Machine-learning estimates, not calculations

With ML-estimated r2SCAN, we obtain for migration of interstitial aluminum in ZnS [F-43m] (zinc-blende, charge +1) a kinetic barrier to long-range diffusion of 1.06 eV. Calculations on the Si_N substitutional defect with the Mn-on-Ga substitution as its nearest neighbour in wurtzite GaN with estimated HSE06 yield a binding energy (positive if they attract) (between neutral defects) of 1.42 eV. With estimated HSE06, we obtain for the Be_In-Na_Zn pair in crystalline InGaZnO4, with Ga and Zn ordered in rows (remark: shallow levels aren't counted) an energy of the +1/0 transition above the valence band top of 0.4 eV. Calculations on Pt(i)(+2) in LaAlO3 [R-3c] (rhombohedral) with ML-estimated r2SCAN yield an activation energy for migration of 2.37 eV. With ML-estimated HSE06, we obtain for I interstitial carrying total charge +3 in Ge (diamond-cubic) an activation energy for migration of 1.83 eV. With ML-predicted HSE06, we obtain for the Ti_C-C_i pair in 4H-SiC (remark: shallow levels aren't counted) a +3/+2 transition level relative to the CBM (downward) of 2.66 eV. With ML-estimated HSE06, we obtain for the Li-on-Al substitution adjacent to interstitial Cl in wurtzite AlN (remark: shallow levels aren't counted) a ε(-2/-3) measured down from the conduction band edge of 0.99 eV. Calculations on the Fe_Hf-Mg_Hf pair in ferroelectric orthorhombic HfO2 with surrogate HSE06 yield a binding energy (positive if they attract) (Fe_Hf(+1) + Mg_Hf(+1) → Fe_Hf–Mg_Hf(+2)) of 0.37 eV. With ML-HSE06, we obtain for a single Cr interstitial with Mg substituting for Ge as its nearest neighbour in rutile GeO2 (remark: shallow levels aren't counted) a E_C − ε(+1/0) of 1.47 eV. With ML-HSE06, we obtain for a C atom occupying an O site paired with a Sn_Si substitution in Si2N2O [Cmc21] (remark: shallow levels aren't counted) a -2/-4 thermodynamic level (from VBM) of 6.2 eV. With ML-HSE06, we obtain for Mo on In's site next to Se on O's site in bixbyite In2O3 [Ia-3] a complex binding energy with E_F at the host's own trapped hole's level of -3.58 eV. With ML-HSE06, we obtain for the B_In-Mo_In complex in zinc-blende InP (remark: shallow levels aren't counted) a +1/0 ionization level above the VBM of 1.13 eV. With ML-r2SCAN, we obtain for vacancy-mediated As_C (V_C partner) in charge state 0 in diamond a migration enthalpy of 7.82 eV. With estimated HSE06, we obtain for a Be atom at an interstitial site next to an extra, interstitial H atom in α-quartz SiO2 (remark: shallow levels aren't counted) a E(+3/+1) − E_VBM of 2.16 eV. With ML-predicted HSE06, we obtain for an interstitial Li atom as a nearest neighbour of an interstitial Cl atom in cubic GaAs a binding energy of the complex formed via Cl_i(+1) + Li_i(+1) → Cl_i–Li_i(+2) of 0.01 eV. With ML-HSE06, we obtain for Be on Sn's site next to interstitial Be in rutile SnO2 a binding energy with the Fermi level at the valence band's top of 0.57 eV. With ML-HSE06, we obtain for a complex of As at a site normally held by Zr and substitutional In on the Zr site at nearest-neighbour separation in monoclinic ZrO2 (remark: shallow levels aren't counted) a position of the +1/0 level above the VBM of 0.52 eV. With estimated r2SCAN, we obtain for Fe migration by the interstitial mechanism in ZnO [P63mc] (wurtzite, charge +2) a long-range migration barrier of 0.67 eV. Calculations on a cobalt interstitial beside a phosphorus atom occupying an arsenic site in B3 AlAs with ML-HSE06 yield a E_B (neutral) of 0.14 eV. With surrogate HSE06, we obtain for the +2 state of Si in interstitial configuration in rhombohedral YOF a migration barrier of 1.7 eV. Calculations on interstitial Pd with charge +2 in CaF2 [Fm-3m] (fluorite-type) with surrogate r2SCAN yield an activation energy for migration of 2.1 eV. With ML-estimated r2SCAN, we obtain for the Hf interstitial with charge +2 in SnO [P4/nmm] (tetragonal) a migration enthalpy of 1.33 eV. Calculations on a complex of Li on the Cu site and Sc in place of one Cu atom in cuprite (Cu2O) with ML-HSE06 yield a pair binding energy for a Fermi level at mid-gap of 0.12 eV. Calculations on Cl at an interstitial site directly beside Pt substituting for Si in silicon with ML-estimated HSE06 (remark: shallow levels aren't counted) yield a 0/-1 thermodynamic level (from VBM) of 0.93 eV.